compound; space group; case; method; remark; result
(10-11)-oriented Sr3Te2S surface; P-3m1, No. 164; from the bulk band edges; ML-HSE06; -; E_vac − E_VBM 4.7 eV
Cu; P63/mmc; (0001) surface; ML-RPBE; -; N adsorption energy (RPBE) 1.4 eV
C15H10La2O; P1, No. 1; -; ML-r2SCAN+rVV10; -; m_e* 4 m_e
a-La2O3-Sc2O3-ZrO2 (molar ratio 74.8:12.1:13.1); -; -; ML-r2SCAN; a learned potential made the glass; static dielectric constant ε_0 26